Machine-learning estimates, not calculations

PdCoO$_2$(01-12) (R-3m)/germanium telluride (11-20) (R3m) by estimated r²SCAN+rVV10 (remark: this method failed a lab check: work of separation) -> work of separation (WoS) 1.14 J m-2
YIr$_2$(100) (Fd-3m)/calcium hydride bromide (001) (P4/nmm) by estimated r²SCAN+rVV10 (remark: this method failed a lab check: work of separation) -> work of separation (WoS) 0.5 J m-2
copper germanium telluride (121) (Imm2)/BaMg$_2$Sb$_2$(0001) (P-3m1) by estimated r²SCAN+rVV10 (remark: this method failed a lab check: work of separation) -> work of separation (WoS) 0.61 J m-2
cobalt aluminide (110) (Pm-3m)/molybdenum mononitride (11-20) (P6$_3$mc) by estimated r²SCAN+rVV10 -> work of separation (WoS) 3.29 J m-2
La(001) on MgO(001) (rock salt structure) by estimated r²SCAN+rVV10 (remark: this method failed a lab check: a work of adhesion's change between two substrates) -> interfacial cleavage energy 0.47 J m-2
Pm-3m Na3OCl(110) on P42/ncm AuI(001) by estimated r²SCAN+rVV10 -> work of separation (WoS) 0.37 J m-2
rubidium hexachlorotellurate (100) (Fm-3m)/Ba$_4$As$_2$O(001) (I4/mmm) by estimated r²SCAN+rVV10 -> work of separation (WoS) 0.31 J m-2
silicon carbide (100) (F-43m)/Sr$_3$BiN(110) (Pm-3m) by estimated r²SCAN+rVV10 -> work of separation (WoS) 1.91 J m-2
Pt$_3$Ge$_2$(101) (Pnma)/AgScSe$_2$(0001) (P-3m1) by estimated r²SCAN+rVV10 (remark: this method failed a lab check: work of separation) -> work of separation (WoS) 1.36 J m-2
Ge$_2$As$_2$Te$_5$(0001) (P-3m1)/cadmium sulfide (10-10) (P6$_3$mc) by estimated r²SCAN+rVV10 -> work of separation (WoS) 0.29 J m-2
Na(110) on BN(0001) (layered boron nitride structure) by estimated r²SCAN+rVV10 (remark: this method failed its lab check) -> interfacial cleavage energy 0.19 J m-2
germanium(110) (Fd-3m)/InGaO$_3$(0001) (P6$_3$/mmc) by estimated r²SCAN+rVV10 -> work of separation (WoS) 1.56 J m-2
tantalum dioxide (100) (P4$_2$/mnm)/neodymium hexaboride (111) (Pm-3m) by estimated r²SCAN+rVV10 -> work of separation (WoS) 1.53 J m-2
tin monoxide (001)/yttrium(0001) interface by estimated r²SCAN+rVV10 (remark: this method failed a lab check: a work of adhesion's change between two substrates) -> interfacial cleavage energy 1.08 J m-2
dihafnium silicide (101) (I4/mcm)/tantalum carbide (100) (Fm-3m) by estimated r²SCAN+rVV10 -> work of separation (WoS) 3.07 J m-2
zirconium(0001) (P6$_3$/mmc)/Pt$_3$Si(110) (C2/m) by estimated r²SCAN+rVV10 -> work of separation (WoS) 5.07 J m-2